Machine-learning estimates, not calculations

At the surrogate r2SCAN+rVV10 level, F-43m AlP(111)B on P-3m1 CaI2(0001) shows a work of separation of 0.21 J m⁻².
According to surrogate r2SCAN+rVV10, Pm-3m SmRh(100) on Fd-3m PrMg2(110) has a work of separation of 3.22 J m⁻².
According to surrogate r2SCAN+rVV10, R-3m KNdS2(10-14) on Fm-3m BaF2(110) has a work of separation of 0.64 J m⁻².
According to surrogate r2SCAN+rVV10, R-3m SrSn2As2(0001) on Fm-3m DyH2(111) has a work of separation of 0.81 J m⁻².
At the surrogate r2SCAN+rVV10 level, LaS(100)/BaMg₂Sb₂(0001) (remark: this method failed a lab check: work of separation) shows a work of separation of 0.97 J m⁻².
At the surrogate r2SCAN+rVV10 level, Cu₂CdSiTe₄(001)/TlSe(211) shows a work of separation of 0.47 J m⁻².
At the surrogate r2SCAN+rVV10 level, BaGeO₃(001)/Bi₂Te₃(0001) shows a work of separation of 0.26 J m⁻².
At the surrogate r2SCAN+rVV10 level, ZrGe₂(010)/Fe₄N(111) shows a work of separation of 3.77 J m⁻².
According to surrogate r2SCAN+rVV10, Fm-3m LaH2(111) on Fm-3m ThO2(111) (remark: this method failed a lab check: work of separation) has a work of separation of 1.6 J m⁻².
According to surrogate r2SCAN+rVV10, Bi(0001) on top of NaF(110) (remark: this method failed a lab check: a work of adhesion's change between two substrates) has a work of separation of 0.21 J m⁻².
At the surrogate r2SCAN+rVV10 level, Pb(111)/V₈N(110) shows a work of separation of 2.56 J m⁻².
At the surrogate r2SCAN+rVV10 level, RuGa₂(001)/ZnSe(111)A shows a work of separation of 1.05 J m⁻².
According to surrogate r2SCAN+rVV10, Ag₃Sn(001)/Ir₄Si₅(001) has a work of separation of 2.13 J m⁻².
At the surrogate r2SCAN+rVV10 level, Pm-3m FeCo(110) on Fm-3m Pt(100) shows a work of separation of 4.9 J m⁻².
According to surrogate r2SCAN+rVV10, FeSi(110)/LiO(11-20) has a work of separation of 3.25 J m⁻².
According to surrogate r2SCAN+rVV10, MgPd(110)/Nb₂C(100) has a work of separation of 2.59 J m⁻².